Compound; Symmetry; Functional; Effective mass of electrons [m₀]
CaH5O5Pb7Se; No. 2; ML-r2SCAN+rVV10; 0.57